Machine-learning estimates, not calculations

cubic CeO2(111)/rhombohedral KErS2(0001) by ML-estimated r²SCAN+rVV10 -> work of separation per unit area 0.42 J/m²
orthorhombic YSi(001)/tetragonal FePt(001) by ML-estimated r²SCAN+rVV10 -> work of separation per unit area 3.52 J/m²